Calculated results with some random noise added

Compound & Symmetry & Case & Functional & Remark & Result \\
\hline
4H-SiC & - & nearest-neighbor F(i)–B(C) pair & approximate DFT-HSE06 & B_C–F_i(+4) may not be converged & binding energy of the complex for B(C)• + F(i)• + 2 h⁺ -> (B(C)–F(i))•••• (positive if bound) 2.62 eV \\
ordered Hf0.5Zr0.5O2 & Pc & nearest-neighbor Y(Hf)–La(Hf) pair, ordered alloy structure & approximate DFT-HSE06 & - & (2-/0) level relative to the valence band maximum 1.06 eV \\
CaF2 & Fm-3m & O on F's site next to interstitial F & approximate DFT-HSE06 & O_F–F_i(+1) has rearranged away from the named sites; the host may rearrange around O_F(+1) & binding energy of the complex for O(F)• + F(i)× -> (O(F)–F(i))• (positive if bound) 1.68 eV \\
theta-Al2O3 & C2/m & F on O's site next to a vacancy of O & approximate DFT-HSE06 & - & binding energy of the complex for EF at the VBM (positive if bound) -0.82 eV \\
zirconium oxide ZrO2 & P2_1/c & antimony hopping between interstitial positions, monoclinic, 5+ charge state & approximate DFT-r2SCAN & r2SCAN's barrier changed by -0.31 eV from the smaller supercell to the larger, so it may not be converged in the cell's size & energy barrier for migration along [1 0 1] 2.23 eV \\
α-quartz SiO2 & - & nearest-neighbor O(i)–H(i) pair & approximate DFT-HSE06 & - & binding energy of the complex for H(i)• + O(i)× -> (H(i)–O(i))• (positive if bound) 0.34 eV \\
monoclinic HfO2 & - & nearest-neighbor H(i)–W(Hf) pair & approximate DFT-HSE06 & - & binding energy of the complex for neutral defects (positive if bound) 2.23 eV \\
beta-Ga2O3 & - & nearest-neighbor S(O)–Li(Ga) pair & approximate DFT-HSE06 & - & binding energy of the complex for Li(Ga)′′ + S(O)× -> (Li(Ga)–S(O))′′ (positive if bound) 0.01 eV \\
C & Fd-3m & nearest-neighbor H(i)–Si(C) pair & approximate DFT-HSE06 & Si_C–H_i(0) is lower with its parts further apart & binding energy of the complex for neutral defects (positive if bound) -0.5 eV \\
zinc-blende Si0.5Ge0.5 & - & nearest-neighbor Va(Si)–C(Si) pair, ordered alloy structure & approximate DFT-HSE06 & C_Si–v_Si(+2) can rearrange into a lower defect; C_Si–v_Si can rearrange into a lower defect; at or just beyond a band edge in HSE06 & (1+/2+) level's depth below the conduction band minimum 1.05 eV \\
α-GaN & - & nearest-neighbor Be(i)–B(Ga) pair & approximate DFT-HSE06 & - & (0/2+) level relative to the valence band maximum 3.09 eV \\
zircon-type HfSiO4 & - & nearest-neighbor N(O)–Al(Si) pair & approximate DFT-HSE06 & - & binding energy of the complex for Al(Si)′ + N(O)•••• -> (Al(Si)–N(O))••• (positive if bound) 4 eV \\
diamond cubic Si & - & vanadium interstitial next to a substitutional gold atom & approximate DFT-HSE06 & - & (1+/2+) level relative to the valence band maximum -0.11 eV \\
wurtzite AlN & P6_3mc & nearest-neighbor Va(Al)–S(N) pair & approximate DFT-HSE06 & S_N–v_Al can rearrange into a lower defect; v_Al can rearrange into a lower defect & binding energy of the complex for EF at the VBM (positive if bound) 0.66 eV \\
beryllium oxide BeO & P6_3mc & palladium hopping between interstitial positions, wurtzite, 2+ charge state & approximate DFT-r2SCAN & - & three-dimensional migration energy 1.44 eV \\
tin oxide SnO2 & P4_2/mnm & Va(Sn)-mediated Sc(Sn) diffusion, rutile, 5- charge state & approximate DFT-HSE06 & r2SCAN's barrier changed by -0.33 eV from the smaller supercell to the larger, so it may not be converged in the cell's size; The guest and the vacancy have formal charges of one sign, so they may repel, and be kept together only by the definition & three-dimensional migration energy 2.81 eV \\
hexagonal La2O3 & P-3m1 & Y on La's site & approximate DFT-HSE06 & a level of Y_La(-1) may be missing & (1-/0) level relative to the valence band maximum 5.45 eV \\
β-Si3N4 & P6_3/m & nearest-neighbor Ti(Si)–B(Si) pair & approximate DFT-HSE06 & - & (2-/1-) level's depth below the conduction band minimum 2 eV \\
rutile TiO2 & - & nearest-neighbor Va(O)–Al(Ti) pair & approximate DFT-HSE06 & sensitive to the host's soft mode & binding energy of the complex for Fermi level at the host's own trapped hole's level (positive if bound) -0.16 eV \\
indium gallium zinc oxide InGaZnO4 & P2/m & nearest-neighbor Va(Zn)–N(O) pair, ordered alloy structure & approximate DFT-HSE06 & N_O–v_Zn(+3) can rearrange into a lower defect; the host may rearrange around N_O–v_Zn(+3); N_O–v_Zn(+2) can rearrange into a lower defect; the host may rearrange around N_O–v_Zn(+2); N_O–v_Zn can rearrange into a lower defect & (2+/3+) level relative to the valence band maximum 1.99 eV \\
2H-WSe2 & P6_3/mmc & nearest-neighbor Va(Se)–Va(Se) pair & approximate DFT-HSE06 & - & (1-/0) level relative to the valence band maximum 0.97 eV \\
rhombohedral LaAlO3 & - & nearest-neighbor Va(O)–Sr(La) pair & approximate DFT-HSE06 & - & binding energy of the complex for Sr(La)′ + Va(O)•• -> (Sr(La)–Va(O))• (positive if bound) 1.17 eV \\
MoS2 & P63/mmc & Ge migration by the interstitial mechanism, bulk 2H, charge 0 & approximate DFT-HSE06 & r2SCAN's barrier changed by -0.16 eV from the smaller supercell to the larger, so it may not be converged in the cell's size & ΔEm for migration in the (0 0 1) plane 0.93 eV \\
scandium oxide Sc2O3 & Ia-3 & hydrogen hopping between interstitial positions, bixbyite, 1- charge state & approximate DFT-r2SCAN & - & three-dimensional migration energy 1.51 eV \\